Surrogate-model predictions (not first-principles results).

Ca2ZrSr3Si4 [P2/c] was studied in ML-DFT-r2SCAN, where its percentage of solar radiation absorbed by an opaque slab equals 56.9 %.
Within ML-r2SCAN+rVV10, K2PtS2 [Immm] is found to have a predicted dE_g/d ln V of -0.68 eV.
Pd2TiVN4 [I-42m] was studied in ML-DFT-r2SCAN, where its magnetisation μ0M equals 0.031 T.
K2Tl2W2Se [C2/m] was studied in ML-r2SCAN+rVV10, where its percentage of solar radiation absorbed by an opaque slab equals 57.6 %.
La2SiO4Te [Pbcm] was studied in ML-DFT-r2SCAN, where its universal elastic anisotropy (AU) equals 0.143.
C2/c Cu6Sn5(100) on P-3m1 Mg3Sb2(10-11) was studied in ML-r2SCAN+rVV10, where its shortest interfacial contact distance equals 2.52 Å.
Within ML-DFT-r2SCAN, YRhRu [Imma] is found to have an electronic DOS g(EF) of 0.80 per eV per atom.
Th2Ir2In [Cmmm] was studied in ML-DFT-r2SCAN (remark: probably metallic, and in good metals electrons carry most of the heat), where its κL,min equals 0.462 W m⁻¹ K⁻¹.
LiTbP4O12 [C2/c] was studied in ML-DFT-r2SCAN, where its E equals 96 GPa.
Within ML-r2SCAN+rVV10, K2PtP2 [Cmcm] is found to have a heat of formation with spin-orbit effects included of -0.65 eV per atom.
In7SnIrO8 [F-43m] was studied in ML-DFT-r2SCAN, where its band strength A of the most intense IR absorption equals 6860 km/mol.
Within ML-r2SCAN+rVV10, (NH4)2SrFe(CN)6·2H2O [C2/c] is found to have a predicted lowest direct bandgap of 4.40 eV.